SrCu8P4 (I4/m) by ML-r2SCAN meta-GGA => largest frequency gap in the phonon band structure 45 cm^-1
orthorhombic Ga$_{3}$MgY (Cmcm, No. 63) by ML-r2SCAN meta-GGA => T$_{vis}$ of a 10 nm film 21 %